Surrogate-model predictions

| Formula | Symmetry | Case | Theory | Remark | Result |
|---|---|---|---|---|---|
| monoclinic ZrO2 | - | 1NN complex of a vacant O site with Cu at an interstitial site | ML-predicted HSE06 | shallow levels aren't counted | ε(-1/-2) − E_V 5.08 eV |
| β-Ga2O3 | C2/m | Mn at an interstitial site adjacent to a single W atom replacing Ga | ML-estimated HSE06 | shallow levels aren't counted | E_C − ε(+2/+1) 1.25 eV |
| bixbyite In2O3 | Ia-3 | N at an O site next to Sb replacing an In atom | estimated HSE06 | shallow levels aren't counted | ε(+5/+4) above the valence band maximum 0.61 eV |
| InGaZnO4 | P2/m | nearest-neighbor pair of substitutional Se on the O sublattice and Ca on the In site, an ordered alloy | ML-predicted HSE06 | - | binding energy (positive if they attract) (Ca_In(-1) + Se_O(+2) → Ca_In–Se_O(+1)) 1.05 eV |
| 2H-WSe2 | - | C_Se substitution next to Nb in place of one W atom | surrogate HSE06 | shallow levels aren't counted | ε(-1/-2) − E_V 1.09 eV |
| β-Si3N4 | - | Si_N substitution beside substitutional sulfur on the nitrogen sublattice | ML-predicted HSE06 | shallow levels aren't counted | transition level for +2/0 relative to the VBM 2.59 eV |
| orthorhombic YF3 | - | 0 state of interstitial Pt | ML-estimated r2SCAN | - | migration barrier 1.03 eV |
| m-HfO2 | - | extra Cr atom between lattice sites in the first coordination shell of one Co atom in an interstitial position | estimated HSE06 | - | binding energy (positive if they attract) (Co_i(+1) + Cr_i(+1) → Co_i–Cr_i(+2)) 0.12 eV |
| tetragonal SrTiO3 | I4/mcm | Sb_Ti-W_Ti complex | ML-predicted HSE06 | shallow levels aren't counted | location of ε(+1/0) above the valence band edge 3.37 eV |
| α-Al2O3 | R-3c | Mg replacing an Al atom next to an extra, interstitial C atom | ML-estimated HSE06 | - | charge-conserving binding energy for Mg_Al(-1) + C_i(-2) → Mg_Al–C_i(-3) -0.5 eV |
| hexagonal La2O3 | - | Ta substituting for La adjacent to the Cr_i defect | ML-predicted HSE06 | - | reaction energy gain for Ta_La(+2) + Cr_i(+2) → Ta_La–Cr_i(+4) 0.25 eV |
| SiGe, ordered as zinc blende (the real alloy is random) | - | one Sn atom in place of a host Si atom next to substitutional C on the Si site | estimated HSE06 | - | neutral-state association energy 0.15 eV |
| GeO2 | P42/mnm | vanadium migration by the interstitial mechanism, rutile, charge +3 | ML-DFT-r2SCAN | - | migration barrier 1.17 eV |
| 2H-WS2 | - | nearest-neighbor pair of Ti at a W site and O at a S site | ML-estimated HSE06 | - | energy gain upon O_S(0) + Ti_W(-2) → O_S–Ti_W(-2) 0.29 eV |
| cubic GaP | - | In on Ga's site next to Na on Ga's site | ML-predicted HSE06 | - | binding energy for In_Ga(0) + Na_Ga(-2) → In_Ga–Na_Ga(-2) -0.03 eV |
| AlAs | - | W interstitial in charge state +3, zinc-blende | ML-r2SCAN | - | long-range migration barrier 1.81 eV |
| zinc-blende GaAs | F-43m | nearest-neighbor pair of a Be_Ga substitution and As substituting for Ga | ML-predicted HSE06 | - | binding energy at E_F = the valence band's top 0.52 eV |
| HfZrO4 | Pc | N substituting for O next to a Li_i interstitial, an ordered alloy | ML-HSE06 | - | binding energy for all-neutral constituents 3.75 eV |
| MgO | Fm-3m | complex of Se on the O site and a vacant O site | ML-HSE06 | - | binding energy for E_F pinned at the valence band's top -0.83 eV |
| rhombohedral LaAlO3 | - | Hf on La's site next to Sn on La's site | ML-predicted HSE06 | shallow levels aren't counted | 0/-1 charge-state transition energy above the VBM 4.95 eV |
| C | Fd-3m | F_C-Lu_C pair | ML-predicted HSE06 | shallow levels aren't counted | thermodynamic -1/-2 level above the valence band 4.29 eV |
| cubic BAs | F-43m | N on As's site next to Ti on B's site | ML-estimated HSE06 | - | binding energy (positive if they attract) (N_As(-1) + Ti_B(0) → N_As–Ti_B(-1)) 1.58 eV |
| low quartz (SiO2) | - | N interstitial beside a H atom at an interstitial site | ML-estimated HSE06 | shallow levels aren't counted | energy of the 0/-2 transition below the conduction band bottom 0.64 eV |
| bulk 2H-MoS2 | - | 1NN complex of one F atom in place of a host S atom with the Cl_S substitutional defect | estimated HSE06 | - | binding energy (positive if they attract) (Cl_S(+1) + F_S(0) → Cl_S–F_S(+1)) 0.22 eV |
| bixbyite Y2O3 | - | Ca on Y's site next to interstitial Cl | ML-estimated HSE06 | shallow levels aren't counted | location of ε(+1/0) above the valence band edge 0.78 eV |
| 3C-SiC | - | interstitial Co and an extra Mn atom between lattice sites on neighbouring sites | ML-predicted HSE06 | shallow levels aren't counted | energy of the +2/+1 transition above the valence band top 1.21 eV |
| orthorhombic NiSi | - | N on Ni moving with a neighbouring V_Ni | ML-estimated r2SCAN | - | hopping barrier for long-range diffusion 2.19 eV |
| rutile SnO2 | P42/mnm | nearest-neighbour configuration of the W-on-Sn substitution and Al on the Sn sublattice | ML-estimated HSE06 | - | binding energy evaluated at mid-gap 1.02 eV |
| α-SnO | P4/nmm | Hf substituting for Sn next to a Sr_Sn substitution | ML-estimated HSE06 | - | binding energy of the complex formed via Hf_Sn(0) + Sr_Sn(0) → Hf_Sn–Sr_Sn(0) 0 eV |
| wurtzite GaN | - | Sc_Ga-W_Ga pair | ML-estimated HSE06 | shallow levels aren't counted | transition level for +1/0 relative to the VBM 2.9 eV |
| GaSb-I | - | P_Ga-H_i pair | ML-predicted HSE06 | - | binding energy with pair and constituents neutral 1.31 eV |
| wurtzite ZnO | P63mc | Al on Zn's site next to interstitial vanadium (V, which isn't a vacancy) | ML-predicted hybrid DFT (HSE06) | - | pairing energy (neutral pair from neutral constituents, energy cost of separating the pair) -0.67 eV |